{"formula": "monoclinic Rb3BaSr2Nb3O12", "sg": "P21", "case": "(110) surface", "xc": "ML-r2SCAN meta-GGA", "ionization energy [eV]": 4.3}
{"formula": "tetragonal ScPd3As", "sg": "I4mm", "case": "(100) surface", "xc": "an ML model of the study of adsorption in HSE06+D4 (starting from r2SCAN's structures)", "ΔE_H* (HSE06+D4) [eV]": -0.7}
{"formula": "interface of SrSn0.25Ti0.75O3 with potassium tantalate on YAl0.25Lu0.75O3(001)", "xc": "an ML model of a dielectric-dependent hybrid with spin–orbit coupling", "remark": "this method failed a lab check", "valence band offset (first layer relative to the second layer) [eV]": 0.1}
{"formula": "monoclinic NiSO4", "sg": "P2/c", "xc": "ML-r2SCAN meta-GGA", "r2SCAN-calculated ε_inf": 3.3}
{"formula": "tetragonal Al2SiTe", "sg": "I-42d", "xc": "ML-r2SCAN meta-GGA", "κ_L (avg., isotopically pure, 300 K, r2SCAN-BTE) [W/m-K]": 17}
{"formula": "amorphous Ti0.8N0.2O2.1/SiGe", "xc": "ML-r2SCAN with hybrid band edges", "remark": "a learned potential made the glass; this method failed a lab check", "conduction band offset (insulator relative to the semiconductor) [eV]": 0.5}
{"formula": "Ag(111) on IrO2(110) (rutile structure)", "xc": "ML-r2SCAN+rVV10", "remark": "this method failed a lab check", "ideal work of separation [J/m2]": 1.8}
{"formula": "VCoSi/gallium arsenide (001) Schottky junction", "xc": "ML-r2SCAN with HSE06 band edges", "remark": "this method failed a lab check", "E_c − E_F at the interface [eV]": 0.7}
{"formula": "Sr3YAg3Se3F6", "sg": "C2/c", "case": "(111) surface, from the bulk band edges", "xc": "ML-r2SCAN meta-GGA", "ionization energy [eV]": 4.6}
{"formula": "interface of AlPSb (37.5% Sb) with InAlP (31.25% In) on GaAs(001)", "xc": "ML-HSE06 with spin–orbit coupling", "remark": "this method failed a lab check", "valence band offset (first layer relative to the second layer) [eV]": 0.8}
{"formula": "tetragonal Nb2CrRh", "sg": "P4/mmm", "xc": "ML-r2SCAN meta-GGA", "shear modulus μ [GPa]": 63}
{"formula": "interface of Ca0.5Pb0.5SnO3 with Y0.5Bi0.5ScO3 on NdScO3(001)", "xc": "an ML model of a dielectric-dependent hybrid with spin–orbit coupling", "remark": "this method failed a lab check", "valence band offset (first layer relative to the second layer) [eV]": -0.2}
{"formula": "silicon in hexagonal close-packed cobalt at 650 K", "xc": "ML-r2SCAN meta-GGA", "segregation free energy at grain boundaries (ΔF_seg) [eV]": -0.3}
{"formula": "a-Si–Ca–O–N (29.8 at.% Si, 12.2 at.% Ca, 30.1 at.% O and 27.8 at.% N)", "xc": "ML-r2SCAN+rVV10", "remark": "a learned potential made the glass", "formation energy E_f [eV atom⁻¹]": -2.2}
{"formula": "interface of β-Al0.25In0.5Ga1.25O3 with β-AlIn0.5Ga0.5O3 on β-Al0.25Ga1.75O3(001)", "xc": "an ML model of a dielectric-dependent hybrid with spin–orbit coupling", "remark": "this method failed a lab check", "conduction band offset (second layer relative to the first layer) [eV]": 0.3}
{"formula": "tetragonal YSeRhBi2", "sg": "I-4m2", "xc": "ML-r2SCAN meta-GGA", "formation energy per atom [eV atom⁻¹]": -0.7}